Q: What does ML-r²SCAN give for MgRh (space group Cmcm, #63)?
A: The solar absorptance α$_{s}$ (opaque) is 38.8 %.

Q: What does ML-r²SCAN give for Sc$_{2}$Pd$_{4}$CuGa (space group R$\bar{3}$m, #166)?
A: The solar absorptance α$_{s}$ (opaque) is 39.6 %.

Task: estimate the ML-r²SCAN result for SrPt4Ge (space group Cmmm).
Answer: solar absorptance α$_{s}$ (opaque) 38.7 %

Q: What does ML-r²SCAN give for Mg$_{2}$AuGa$_{5}$ (space group Cmcm, #63)?
A: The solar absorptance α$_{s}$ (opaque) is 23.6 %.

Task: estimate the ML-r²SCAN result for La$_{2}$Au$_{4}$Al$_{3}$ (space group Cmce, #64).
Answer: solar absorptance α$_{s}$ (opaque) 37.2 %

Task: estimate the ML-r²SCAN result for Au2RuSn (space group P4/mmm).
Answer: solar absorptance α$_{s}$ (opaque) 45.8 %

Q: What does ML-r²SCAN give for Nd$_{7}$Sn$_{3}$C$_{2}$ (space group Cmmm, #65)?
A: The solar absorptance α$_{s}$ (opaque) is 51.1 %.

Task: estimate the ML-r²SCAN result for LaMg$_{5}$Cu$_{2}$ (space group Immm, #71).
Answer: solar absorptance α$_{s}$ (opaque) 26.9 %

Q: What does ML-r²SCAN give for MnGaSi (space group I4/mmm, #139)?
A: The solar absorptance α$_{s}$ (opaque) is 55.2 %.

Task: estimate the ML-r²SCAN result for CaGa$_{4}$Rh$_{5}$ (space group P4/mmm, #123).
Answer: solar absorptance α$_{s}$ (opaque) 45.1 %

Task: estimate the ML-r²SCAN result for Y$_{8}$C$_{3}$SSe$_{4}$ (space group R$\bar{3}$m, #166).
Answer: solar absorptance α$_{s}$ (opaque) 66.0 %

Q: What does ML-r²SCAN give for Y2Ni2Cu (space group Immm)?
A: The solar absorptance α$_{s}$ (opaque) is 40.4 %.

Q: What does ML-r²SCAN give for ZrTiSi$_{3}$ (space group Cmcm, #63)?
A: The solar absorptance α$_{s}$ (opaque) is 44.6 %.

Q: What does ML-r²SCAN give for ReOs$_{2}$Ir (space group Cmcm, #63)?
A: The solar absorptance α$_{s}$ (opaque) is 40.6 %.

Task: estimate the ML-r²SCAN result for Mn$_{2}$HgGa (space group P4/mmm, #123).
Answer: solar absorptance α$_{s}$ (opaque) 41.7 %

Q: What does ML-r²SCAN give for TiZn$_{2}$Ge (space group P4/mmm, #123)?
A: The solar absorptance α$_{s}$ (opaque) is 46.0 %.

Task: estimate the ML-r²SCAN result for Mg$_{5}$Ag$_{2}$Ga$_{2}$ (space group C2/m, #12).
Answer: solar absorptance α$_{s}$ (opaque) 24.9 %

Task: estimate the ML-r²SCAN result for CaMg$_{14}$Al (space group Amm2, #38).
Answer: solar absorptance α$_{s}$ (opaque) 12.2 %

Q: What does ML-r²SCAN give for Eu$_{2}$Ga$_{5}$Se$_{4}$ (space group Fmmm, #69)?
A: The solar absorptance α$_{s}$ (opaque) is 62.8 %.

Q: What does ML-r²SCAN give for BaAuCd$_{2}$ (space group Pnma, #62)?
A: The solar absorptance α$_{s}$ (opaque) is 39.1 %.

Task: estimate the ML-r²SCAN result for Ni$_{21}$GaCo$_{20}$ (space group Pm$\bar{3}$m, #221).
Answer: solar absorptance α$_{s}$ (opaque) 29.6 %

Task: estimate the ML-r²SCAN result for ScNi2P2 (space group Pnma).
Answer: solar absorptance α$_{s}$ (opaque) 47.8 %

Q: What does ML-r²SCAN give for Ba$_{2}$Au$_{3}$In (space group Fmmm, #69)?
A: The solar absorptance α$_{s}$ (opaque) is 42.5 %.

Task: estimate the ML-r²SCAN result for Ta$_{2}$V$_{3}$Zr (space group P6$_{3}$/mmc, #194).
Answer: solar absorptance α$_{s}$ (opaque) 37.5 %